Estimates, from a fitted model

Each compound, then its ML-estimated Debye temperature Θ_D [kelvin]
P$_{2}$Te$_{3}$, 176
Sr$_{8}$Ga$_{27.3}$Si$_{4}$Ge$_{14.7}$, 287
Yb-Fe-Ni compound YbFe$_{4}$Ni, 316
Yb-Fe-Pt compound YbFe$_{6}$Pt$_{6}$, 285
calcium nitride Ca$_{2}$N$_{3}$, 462
CaEuMo2O6, 484
AsCoTe, 390
Mg3Sb1.98Te0.02, 227